Estimated by a model fitted to DFT

ML-estimated r2SCAN+rVV10 run on LaMg(110) on top of CaF2(110) (remark: this method failed a lab check: work of separation) finished: ideal work of separation = 1.23 J m⁻²
ML-estimated r2SCAN+rVV10 run on Zn3Mo2O9(001) on top of LuNbO4(010) finished: ideal work of separation = 1.27 J m⁻²